Machine-learning estimates, not calculations

monoclinic HfO2, Nb_Hf-W_Hf pair by estimated HSE06 → binding energy when E_F lies at mid-gap -0.11 eV